NbCr2 on 3C-SiC(110); ML-r2SCAN with HSE06 band edges (remark: this method failed a lab check); electron injection barrier: 0.42 eV
Ti2Cu3/Ge(111) stack; ML-r2SCAN with HSE06 band edges (remark: this method failed a lab check); electron injection barrier: 0.48 eV
HfW2/GaAs(100) stack; ML-r2SCAN with HSE06 band edges (remark: this method failed a lab check); electron injection barrier: 0.51 eV
MoIr3 on GaN(10-10); ML-r2SCAN with HSE06 band edges (remark: this method failed a lab check); electron injection barrier: 1.24 eV
Hf2Pd/3C-SiC(100) stack; ML-r2SCAN with HSE06 band edges (remark: this method failed a lab check); electron injection barrier: 0.27 eV
ZrCr2/O-terminated diamond(111) stack; ML-r2SCAN with HSE06 band edges (remark: this method failed a lab check); electron injection barrier: 3.43 eV
LaIr5/InGaP2(001) stack; ML-r2SCAN with HSE06 band edges (remark: this method failed a lab check); electron injection barrier: 0.67 eV
IrTe2/6H-SiC(0001) stack; ML-r2SCAN with HSE06 band edges (remark: this method failed a lab check); electron injection barrier: 1.00 eV
Ta2Ni/c-BN(001) stack; ML-r2SCAN with HSE06 band edges (remark: this method failed a lab check); electron injection barrier: 3.17 eV
AuZn/SiGe(110) stack; ML-r2SCAN with HSE06 band edges (remark: this method failed a lab check); electron injection barrier: 0.88 eV
PdBi2 on BeTe(001); ML-r2SCAN with HSE06 band edges (remark: this method failed a lab check); electron injection barrier: 1.94 eV
ZrIr2/Ga2AsSb(110) stack; ML-r2SCAN with HSE06 band edges (remark: this method failed a lab check); electron injection barrier: 0.03 eV
Er5Si3/Si(100) stack, with Mg segregated at the interface; ML-r2SCAN with HSE06 band edges (remark: this method failed a lab check; 4f levels left out); electron injection barrier: 0.20 eV
LaS on 6H-SiC(0001); ML-r2SCAN with HSE06 band edges (remark: this method failed a lab check); electron injection barrier: 0.68 eV
Hf2Pd/InGaP2(001) stack; ML-r2SCAN with HSE06 band edges (remark: this method failed a lab check); electron injection barrier: 0.70 eV
GdSi2/BP(001) stack; ML-r2SCAN with HSE06 band edges (remark: this method failed a lab check; 4f levels left out); electron injection barrier: 1.09 eV